Crystal  Space group  Method  Predicted band gap Eg [eV]
monoclinic C2H6N2O2  P21/c, No. 14  ML-HSE06 hybrid DFT  6.26
triclinic Ba16 S32 Si1 Sn7  P1, No. 1  ML-HSE06 with spin-orbit coupling  3.24
trigonal F6 In1 Na1 Si1  P312, No. 149  ML-HSE06 hybrid DFT  5.31
tetragonal Ag32 Se32 Ti1 Zr7  I-42m, No. 121  ML-HSEsol  1.75
tetragonal Br7 Mn1 Rb3  P4/mbm, No. 127  ML-HSE06 hybrid DFT  0.90
monoclinic In6 K2 Na2 Se11  P2/m, No. 10  ML-HSE06 hybrid DFT  1.59
monoclinic Ba2 Cd2 Cu1 S12 Ta2 V1  Cm, No. 8  ML-HSE06 hybrid DFT  1.62
triclinic Ag3 Al2 Sc1 Se6  P1, No. 1  ML-HSE06 hybrid DFT  2.56
rhombohedral O7 Pb2 Ta2  R-3m, No. 166  ML-HSE06 hybrid DFT  3.45
orthorhombic Al8 Ca1 Ni2  Pbam, No. 55  ML-HSE06 hybrid DFT  0.00
Rb7Sb2Te7Se23S  P-1  ML-HSE06 hybrid DFT  0.90
RbNaMoS4  P21/m  ML-HSE06 hybrid DFT  2.23